Estimates, from a fitted model

Columns: ML-estimated C11 [GPa]; ML-estimated coefficient of thermal conductivity [W/(m K)]; ML-estimated Debye temperature Θ_D [K]; ML-estimated formation enthalpy [eV per atom]
V0.46Ru0.54: 339 16 403 -0.23
ReHg3I3Cl7: 22.7 0.44 109 -0.64
Rb2Mg2Te3O12: 172 2.4 392 -1.80
Mn3Ga2(GeO4)3: 266 3.9 539 -2.12
Mn0.9Yb0.1: 154 4.6 371 -0.07
Be2ZrO4: 348 7.2 762 -3.39
LiTaS3: 72 1.5 280 -1.19
NbCrMn (Im-3m): 309 19 449 -0.10